Surrogate-model predictions

Crystal & Method & Remark & Work of separation [J/m²] \\
\hline
calcium sulfide (100) (Fm-3m)/sodium bromide (100) (Fm-3m) & ML-r²SCAN+rVV10 & - & 0.76 \\
Ta$_2$AlC(0001) (P6$_3$/mmc)/tantalum(110) (Im-3m) & ML-r²SCAN+rVV10 & - & 5.86 \\
HfRu(100) (Pm-3m)/rubidium calcium fluoride (100) (Pm-3m) & ML-r²SCAN+rVV10 & this method failed a lab check: work of separation & 1.45 \\
YPd$_3$(110) (Pm-3m)/Ti$_9$Se$_2$(010) (Pbam) & ML-r²SCAN+rVV10 & - & 2.93 \\
I4/mmm ZrAl3(101) on P63/mmc Ti2AlN(0001) & ML-r²SCAN+rVV10 & - & 3.75 \\
Fdd2 PdF4(110) on I41/a SrMoO4(101) & ML-r²SCAN+rVV10 & - & 0.72 \\
dicobalt silicide (100) (Pnma)/tantalum(100) (Im-3m) & ML-r²SCAN+rVV10 & - & 6.05 \\
potassium telluride (111) (Fm-3m)/zinc aluminate (111) (Fd-3m) & ML-r²SCAN+rVV10 & - & 1.71 \\
SrPd$_2$(111) (Fd-3m)/silica(10-10) (P3$_2$21) & ML-r²SCAN+rVV10 & this method failed a lab check: work of separation & 2.61 \\
F-43m GaAs(110) on I-42d CuInSe2(110) & ML-r²SCAN+rVV10 & - & 1.34 \\
zirconium ditelluride (0001) (P-3m1)/tantalum hemicarbide (0001) (P-3m1) & ML-r²SCAN+rVV10 & - & 1.54 \\
yttrium diboride (10-10) (P6/mmm)/dysprosium chloride (010) (Cmcm) & ML-r²SCAN+rVV10 & this method failed a lab check: work of separation & 1.31 \\
Pm-3m YPd3(110) on Pm-3n V3Ge(110) & ML-r²SCAN+rVV10 & - & 4.37 \\
lutetium stannate (110) (Fd-3m)/silicon carbide (110) (F-43m) & ML-r²SCAN+rVV10 & - & 1.72 \\
Fm-3m Ag(110) on R-3 CaSnO3(10-14) & ML-r²SCAN+rVV10 & this method failed a lab check: work of separation & 1 \\
Ta$_2$Se(001) (P4/nmm)/zirconium disilicide (001) (Cmcm) & ML-r²SCAN+rVV10 & - & 0.56 \\